Surrogate-model predictions

zinc-blende BAs, diffusion of boron-site titanium via boron vacancies, charge state +1 | surrogate r2SCAN | migration barrier: 4.04 eV
m-HfO2, nickel interstitial paired with a selenium-for-oxygen substitution (Ni_i–Se_O) | ML-estimated HSE06 (remark: shallow levels aren't counted) | transition level below conduction band (+1/0): 2.48 eV
β-Si3N4, oxygen-for-nitrogen substitution paired with an arsenic-for-silicon substitution (O_N–As_Si) | ML-estimated HSE06 | binding energy (positive if they attract) (As_Si(+1) + O_N(+1) → As_Si–O_N(+2)): -1.1 eV
wurtzite GaN, vanadium interstitial paired with a calcium-for-gallium substitution | ML-HSE06 (remark: shallow levels aren't counted) | transition level above valence band (+1/0): 2.61 eV